monoclinic Cs2LiMgAsSe in C2/m, 300 K by ML-r2SCAN+rVV10 -> isotopically pure lattice thermal conductivity 1.14 W/(m K)
Sr7H12I2 in P-6, at 300 K by ML-r²SCAN -> isotopically pure lattice thermal conductivity 4.1 W/(m K)
rhombohedral Gd16O21 in R3, 300 K by ML-r²SCAN -> isotopically pure lattice thermal conductivity 4.3 W/(m K)
CaFe2PtO6 in P21/c by ML-r²SCAN -> mean lattice thermal conductivity with one isotope of each element at 300 K by the Boltzmann equation in r2SCAN 6.6 W/(m K)
rhombohedral Au2ZrTiO5 in R-3m, 300 K by ML-r2SCAN+U -> isotopically pure lattice thermal conductivity 4.8 W/(m K)
orthorhombic MgTeO3 in Pnma, 300 K by ML-r²SCAN -> isotopically pure lattice thermal conductivity 3.8 W/(m K)
monoclinic HfGe11MoS27 in P2, 300 K by ML-r²SCAN -> isotopically pure lattice thermal conductivity 2.58 W/(m K)
BiCd2VO6 in Cm, temperature: 300 by ML-r²SCAN -> mean lattice thermal conductivity with one isotope of each element at 300 K by the Boltzmann equation in r2SCAN 1.32 W/(m K)
tetragonal SrCaMg2Cd2Se6 in I-42d, temperature: 300 by ML-r2SCAN+rVV10 -> mean lattice thermal conductivity with one isotope of each element at 300 K by the Boltzmann equation in r2SCAN 1.24 W/(m K)
monoclinic Tl3MgZrSe4Br in P21/c by ML-r2SCAN+rVV10 -> mean lattice thermal conductivity with one isotope of each element at 300 K by the Boltzmann equation in r2SCAN 0.41 W/(m K)
Ta2Be12Cu6Te17Se3 in P-43m, at 300 K by ML-r2SCAN+rVV10 -> isotopically pure lattice thermal conductivity 10.4 W/(m K)
monoclinic H2BrCl in C2/m by ML-r2SCAN+rVV10 -> mean lattice thermal conductivity with one isotope of each element at 300 K by the Boltzmann equation in r2SCAN 1.25 W/(m K)
triclinic K3Na2Zn3P5 in P-1 by ML-r²SCAN -> mean lattice thermal conductivity with one isotope of each element at 300 K by the Boltzmann equation in r2SCAN 1.29 W/(m K)
monoclinic CuZn2InS4 in P21/c, 300 K by ML-r²SCAN -> isotopically pure lattice thermal conductivity 8.4 W/(m K)
Ba2CuSeO6 in I4/mmm, at 300 K by ML-r²SCAN -> isotopically pure lattice thermal conductivity 4.2 W/(m K)
monoclinic SnGeS2 in P21/m, 300 K by ML-r²SCAN -> isotopically pure lattice thermal conductivity 2.44 W/(m K)
monoclinic Co2VO5 in Cc, 300 K by ML-r2SCAN+U -> isotopically pure lattice thermal conductivity 10.7 W/(m K)
orthorhombic MgSnSe2 in Pmn21 by ML-r2SCAN+rVV10 -> mean lattice thermal conductivity with one isotope of each element at 300 K by the Boltzmann equation in r2SCAN 2.37 W/(m K)
monoclinic CsDy5S8 in C2/m, temperature: 300 by ML-r²SCAN -> mean lattice thermal conductivity with one isotope of each element at 300 K by the Boltzmann equation in r2SCAN 1.78 W/(m K)
hexagonal BeS in P63mc by ML-r²SCAN -> mean lattice thermal conductivity with one isotope of each element at 300 K by the Boltzmann equation in r2SCAN 141 W/(m K)
trigonal Ta6SnTe4O28 in P-3m1, 300 K by ML-r²SCAN -> isotopically pure lattice thermal conductivity 6.2 W/(m K)
ZnMn3Al8O16 in P-4m2, at 300 K by ML-r2SCAN+U -> isotopically pure lattice thermal conductivity 19.9 W/(m K)
monoclinic Zn3(BiO3)(PO4) in Cm, 300 K by ML-r²SCAN -> isotopically pure lattice thermal conductivity 1.42 W/(m K)
tetragonal Sr7Si4B2SbO18 in I-4c2, 300 K by ML-r²SCAN -> isotopically pure lattice thermal conductivity 1.18 W/(m K)
Na4Al3Si3O12F in P-43n, at 300 K by ML-r²SCAN -> isotopically pure lattice thermal conductivity 4.8 W/(m K)
Sc3AlSe6 in Pm-3n by ML-r2SCAN+rVV10 -> mean lattice thermal conductivity with one isotope of each element at 300 K by the Boltzmann equation in r2SCAN 2.70 W/(m K)
triclinic CsY2Ag3Te5 in P1, 300 K by ML-r²SCAN -> isotopically pure lattice thermal conductivity 0.49 W/(m K)
orthorhombic TlNd2CuS4 in Cmcm, 300 K by ML-r²SCAN -> isotopically pure lattice thermal conductivity 1.22 W/(m K)
Cs2CdSnTe4 in Pca21, temperature: 300 by ML-r2SCAN+rVV10 -> mean lattice thermal conductivity with one isotope of each element at 300 K by the Boltzmann equation in r2SCAN 0.34 W/(m K)
monoclinic Zn5Si28P4 in P2/m, temperature: 300 by ML-r²SCAN -> mean lattice thermal conductivity with one isotope of each element at 300 K by the Boltzmann equation in r2SCAN 12.6 W/(m K)
tetragonal Ti2Pd2InSb in I-42d, 300 K by ML-r²SCAN -> isotopically pure lattice thermal conductivity 10.7 W/(m K)
monoclinic Rb2MgGeSe4 in C2/c, temperature: 300 by ML-r2SCAN+rVV10 -> mean lattice thermal conductivity with one isotope of each element at 300 K by the Boltzmann equation in r2SCAN 0.40 W/(m K)